Approximate values from a learned model for materials that may not exist

We ran ML-r²SCAN on monoclinic Na6Pd3S5Te (space group Cm, no. 8) and found that its estimated energy band gap is 0.86 eV. We ran ML-r²SCAN on monoclinic Au4La3Sn2 (space group C2/m, no. 12) and found that its estimated energy band gap is 0.00 eV. When tetragonal CsP4Si4Y (space group P4/mmm, no. 123) is calculated with ML-r²SCAN, the estimated energy band gap is 0.07 eV. When monoclinic Hf2N4Zr (space group C2/m, no. 12) is calculated with ML-r²SCAN, the estimated energy band gap is 1.11 eV. When Zr2Pd2Bi (space group P4/mbm) is calculated with ML-r²SCAN, the estimated energy band gap is 0.00 eV. When BaSr2Si2Sn2 (space group Immm) is calculated with ML-r²SCAN, the estimated energy band gap is 0.00 eV. When tetragonal C2N2Pd12Sc5 (space group P4/nmm, no. 129) is calculated with ML-r²SCAN, the estimated energy band gap is 0.00 eV. When monoclinic P12PtSi4Ti3W4 (space group Cm, no. 8) is calculated with ML-r²SCAN, the estimated energy band gap is 0.00 eV. We ran ML-r²SCAN on hexagonal Be3Ti7 (space group P6_3/mcm, no. 193) and found that its estimated energy band gap is 0.00 eV. When monoclinic Au2BaSi (space group Pm, no. 6) is calculated with ML-r²SCAN, the estimated energy band gap is 0.00 eV. When hexagonal AlB4Gd3Si (space group P-6m2, no. 187) is calculated with ML-r²SCAN, the estimated energy band gap is 0.00 eV. We ran ML-r²SCAN+rVV10 on orthorhombic Na5NbO10Rb5Ta (space group Pmma, no. 51) and found that its estimated energy band gap is 3.25 eV. We ran ML-r²SCAN+rVV10 on Zr2TiSb4 (space group C2/m) and found that its estimated energy band gap is 0.00 eV. When cubic N12P3W2Y3 (space group Ia-3d, no. 230) is calculated with ML-r²SCAN, the estimated energy band gap is 0.70 eV. We ran ML-r²SCAN on orthorhombic Co5In6 (space group Immm, no. 71) and found that its estimated energy band gap is 0.00 eV. When tetragonal Au3Ba2Bi4Y (space group P-4m2, no. 115) is calculated with ML-r²SCAN+rVV10, the estimated energy band gap is 0.00 eV.